According to ML-DD-RSH-CAM, Nb(Mo) in zirconium(IV) molybdate (C2/m) (remark: further charges may be stable) has a transition level above valence band (0/-1) of 2.4 eV.

According to ML-r2SCAN+rVV10 with HSE06 band edges, Cu(Hg) in ordered Mg0.25Hg0.75Te (Amm2) (remark: further charges may be stable) has a transition level above valence band (0/-1) of 0.1 eV.

According to ML-DD-RSH-CAM, Br(S) in ordered SiTe0.0625S1.9375 (C2) (remark: further charges may be stable) has a transition level above valence band (0/-1) of 2.9 eV.

At the ML-DD-RSH-CAM level, Mg(Sc) in ScSbTe3 (Pnma) (remark: further charges may be stable) shows a transition level above valence band (0/-1) of 0.0 eV.

According to ML-r2SCAN with HSE06 band edges, C(N) in Sr2ZnN2 (I4/mmm) (remark: further charges may be stable) has a transition level above valence band (0/-1) of 1.1 eV.

According to ML-DD-RSH-CAM, V(Cu) in CuMg2InS4 (I-42m) (remark: further charges may be stable) has a transition level above valence band (0/-1) of 1.1 eV.

At the ML-r2SCAN with HSE06 band edges level, O(Si) in dimagnesium silicate (Pnma) (remark: further charges may be stable) shows a transition level above valence band (0/-1) of 3.4 eV.

According to ML-DD-RSH-CAM, P(N) in trisilicon tetranitride (Fd-3m) (remark: further charges may be stable) has a transition level above valence band (0/-1) of 4.8 eV.

According to ML-r2SCAN+rVV10 with HSE06 band edges, Ag vacancy in RbAgO (I4/mmm) (remark: further charges may be stable) has a transition level above valence band (0/-1) of 1.2 eV.

At the ML-r2SCAN with HSE06 band edges level, Ca(Ni) in CaNiO2 (P21/c) (remark: further charges may be stable) shows a transition level above valence band (0/-1) of 3.2 eV.

According to ML-HSE06, interstitial O in BiP2O6F (C2221) (remark: further charges may be stable) has a transition level above valence band (0/-1) of 2.2 eV.

According to ML-r2SCAN with HSE06 band edges, Mg on Al's site in CuAlSeS (I212121) (remark: further charges may be stable) has a transition level above valence band (0/-1) of 0.2 eV.